Estimated by a model fitted to DFT

Task: estimate the surrogate r2SCAN+rVV10 result for NiB (010) grown on Cs2PbCl6 (100) (remark: this method failed a lab check: work of separation).
Answer: work of interfacial separation 0.2 J m⁻²

Q: What does surrogate r2SCAN+rVV10 give for Ra (100) grown on NaAlF4 (010) (remark: this method failed a lab check: work of separation)?
A: The work of interfacial separation is 0.3 J m⁻².

Task: estimate the surrogate r2SCAN+rVV10 result for I-42m NiSi3P4(102) on Fd-3m Y2Ti2O7(110).
Answer: work of interfacial separation 1.2 J m⁻²

Q: What does surrogate r2SCAN+rVV10 give for MgSiAs2 (100) grown on CaH2 (001)?
A: The work of interfacial separation is 1.5 J m⁻².

Task: estimate the surrogate r2SCAN+rVV10 result for Pt (110) grown on CaHCl (001) (remark: this method failed a lab check: work of separation).
Answer: work of interfacial separation 0.7 J m⁻²

Task: estimate the surrogate r2SCAN+rVV10 result for InN (0001)A grown on cubic ZrO2 (111).
Answer: work of interfacial separation 1.8 J m⁻²

Q: What does surrogate r2SCAN+rVV10 give for P63/mmc Ti3SiC2(0001) on Pm-3m HfRu(110)?
A: The work of interfacial separation is 4.6 J m⁻².

Task: estimate the surrogate r2SCAN+rVV10 result for Na (100) grown on CaAg (010).
Answer: work of interfacial separation 0.6 J m⁻²

Task: estimate the surrogate r2SCAN+rVV10 result for Nb (111) grown on hexagonal MoTe2 (0001) (remark: this method failed a lab check: work of separation).
Answer: work of interfacial separation 1.3 J m⁻²

Q: What does surrogate r2SCAN+rVV10 give for SrPd2 (110) grown on Pd3Sn (110)?
A: The work of interfacial separation is 3.2 J m⁻².

Task: estimate the surrogate r2SCAN+rVV10 result for P-6m2 WN(10-10) on P63/mmc Dy(0001).
Answer: work of interfacial separation 3.5 J m⁻²

Task: estimate the surrogate r2SCAN+rVV10 result for In (110) grown on MnPt (001).
Answer: work of interfacial separation 2.7 J m⁻²